Estimates for ideal, clean interfaces

Q: What does ML-r2SCAN+rVV10 give for magnesium(0001)/CoSn(10-10)?
A: The work of separation is 2.2 J/m^2.

Task: estimate the ML-r2SCAN+rVV10 result for titanium dioxide (101) [P42/mnm]/KErS2(10-14).
Answer: work of separation 0.7 J/m^2

Q: What does ML-r2SCAN+rVV10 give for lanthanum dihydride (111)/SrTl(111)?
A: The work of separation is 1.1 J/m^2.

Task: estimate the ML-r2SCAN+rVV10 result for barium(110)/TiAl-terminated Ti3AlN(001) (remark: this method has passed no lab check, and failed one on pairs that react).
Answer: work of separation 1.4 J/m^2

Q: What does ML-r2SCAN+rVV10 give for P63/mcm Ti5Si3(10-11) on P-3m1 Sc2C(0001)?
A: The work of separation is 2.7 J/m^2.

Q: What does ML-r2SCAN+rVV10 give for Pm-3m TiRe(110) on I4/mmm PbF4(001) (remark: this method failed a lab check: work of separation)?
A: The work of separation is 5.9 J/m^2.

Task: estimate the ML-r2SCAN+rVV10 result for Pnma FeB(110) on P31c Ge3N4(10-10) (remark: this method failed a lab check: work of separation).
Answer: work of separation 2.6 J/m^2

Task: estimate the ML-r2SCAN+rVV10 result for titanium aluminum carbide 312 (0001)/lithium chloride (100) (remark: this method failed a lab check: work of separation).
Answer: work of separation 0.8 J/m^2

Q: What does ML-r2SCAN+rVV10 give for copper indium oxide (01-12)/platinum(II) sulfide (101)?
A: The work of separation is 1 J/m^2.

Q: What does ML-r2SCAN+rVV10 give for Pm-3m TiRe(100) on R-3m KPrTe2(10-14) (remark: this method failed a lab check: work of separation)?
A: The work of separation is 1.8 J/m^2.

Q: What does ML-r2SCAN+rVV10 give for Cmc21 Y3GaO6(110) on P-3m1 SrMg2N2(10-11)?
A: The work of separation is 1.2 J/m^2.

Task: estimate the ML-r2SCAN+rVV10 result for Ir3Si(001)/Cu3Au(100).
Answer: work of separation 5 J/m^2

Task: estimate the ML-r2SCAN+rVV10 result for Bi12GeO20(100)/rubidium tetrafluoroaluminate (001).
Answer: work of separation 0.3 J/m^2

Q: What does ML-r2SCAN+rVV10 give for Fm-3m ZrO2(111) on I4/mmm Ca4P2O(001)?
A: The work of separation is 0.8 J/m^2.

Task: estimate the ML-r2SCAN+rVV10 result for palladium diarsenide (100)/indium phosphide (100) (remark: this method failed a lab check: work of separation).
Answer: work of separation 1.5 J/m^2

Q: What does ML-r2SCAN+rVV10 give for dihafnium silicide (001)/vanadium(100)?
A: The work of separation is 4.8 J/m^2.

Task: estimate the ML-r2SCAN+rVV10 result for R-3m Pt2Te3(0001) on Pm-3m HoHg(111).
Answer: work of separation 1.9 J/m^2

Task: estimate the ML-r2SCAN+rVV10 result for Fm-3m Cu(110) on P4/nmm BaHfN2(001) (remark: this method failed a lab check: work of separation).
Answer: work of separation 1.1 J/m^2

Task: estimate the ML-r2SCAN+rVV10 result for cobalt distannide (101)/CaZn2As2(10-11) (remark: this method failed a lab check: work of separation).
Answer: work of separation 0.6 J/m^2

Q: What does ML-r2SCAN+rVV10 give for V2B3(010)/trigonal lanthanum oxide (01-11) (remark: this method failed a lab check: work of separation)?
A: The work of separation is 1.5 J/m^2.

Task: estimate the ML-r2SCAN+rVV10 result for Ta2AlC(0001)/praseodymium hexaboride (111).
Answer: work of separation 4.3 J/m^2

Q: What does ML-r2SCAN+rVV10 give for 4H SiC(0001)B on Fddd Ag2SeO4(001)?
A: The work of separation is 2.4 J/m^2.

Task: estimate the ML-r2SCAN+rVV10 result for niobium phosphide (001)/mercuric fluoride (111) (remark: this method failed a lab check: work of separation).
Answer: work of separation 4 J/m^2

Q: What does ML-r2SCAN+rVV10 give for Nb5Se4(110)/iron(111)?
A: The work of separation is 2.1 J/m^2.

Task: estimate the ML-r2SCAN+rVV10 result for CuPd(110)/molybdenum mononitride (10−11) (remark: this method has passed no lab check, and failed one on pairs that react).
Answer: work of separation 3.2 J/m^2

Q: What does ML-r2SCAN+rVV10 give for Pnma Ru4Si3(001) on Pnma NiGe(101)?
A: The work of separation is 3.4 J/m^2.

Task: estimate the ML-r2SCAN+rVV10 result for copper gallium diselenide (110)/calcium titanate (001).
Answer: work of separation 1 J/m^2

Q: What does ML-r2SCAN+rVV10 give for Fddd BaAu2P4(011) on P63/mmc BaAgP(10-12)?
A: The work of separation is 1.2 J/m^2.

Task: estimate the ML-r2SCAN+rVV10 result for LaRu2(100)/Nb3Au(111).
Answer: work of separation 4.2 J/m^2

Task: estimate the ML-r2SCAN+rVV10 result for scandium tantalate (11-1)/Sr4P2O(001).
Answer: work of separation 0.9 J/m^2

Task: estimate the ML-r2SCAN+rVV10 result for P-6m2 ZrTe(10-11) on Fm-3m Li2Se(110) (remark: this method failed a lab check: work of separation).
Answer: work of separation 0.8 J/m^2

Task: estimate the ML-r2SCAN+rVV10 result for Hf5Ge3(10-10)/germanium selenide (001) (remark: this method failed a lab check: work of separation).
Answer: work of separation 2.4 J/m^2